These calculated values have been blurred a little, so none is exact

With approximate r2SCAN, we obtain for mobile interstitial As with charge -1 in monoclinic ZrO2 a migration barrier (within the (1 0 0) plane) of 1.47 eV.
Calculations on Sn on the Si sublattice next to the K interstitial in α-quartz SiO2 with approximate HSE06 (remark: the host may rearrange around Sn_Si–K_i(-1); the host may rearrange around K_i(-1)) yield a binding energy at E_F = the conduction band's bottom of 3.4 eV.